| formula | symmetry | method | result |
|---|---|---|---|
| Nb5CrMn4 | P4/mmm, #123 | ML-r2SCAN | maximum ρλ over the transport axes 16.9 ×10⁻¹⁶ Ω m² |
| V2O2(AsO4) | P212121 | ML-r2SCAN+U | energy offset of the next same-spin conduction band 0.01 eV |